These calculated values have been blurred a little, so none is exact

| Compound | System | Method | Remark | Result |
|---|---|---|---|---|
| BN | F(N) diffusing via V(N) carrying total charge +3, zinc-blende | approximate r2SCAN | The guest and the vacancy have formal charges of one sign, so they may repel, and be kept together only by the definition | rate-limiting migration barrier (in all three dimensions) 6.18 eV |
| alpha-Al2O3 | Ge on the Al site paired with a Hf_Al substitution | approximate HSE06 | some electrons of Ge_Al–Hf_Al(-4) may be the host's own; Ge_Al–Hf_Al(-4) may not be converged; the host may rearrange around Ge_Al–Hf_Al(-4); some electrons of Ge_Al(-3) may be the host's own; some electrons of Hf_Al(-2) may be the host's own | Fermi-level-dependent binding energy at the conduction band's bottom 1.5 eV |
| zinc-blende GaAs | Se_As substitutional defect in the first coordination shell of the O_As substitutional defect | approximate HSE06 | the host may rearrange around O_As–Se_As(0) | transition level above valence band (+2/0) 0.79 eV |
| wurtzite AlN | Zr interstitial, q = +2 | approximate HSE06 | - | migration barrier (within the (0 0 1) plane) 2.08 eV |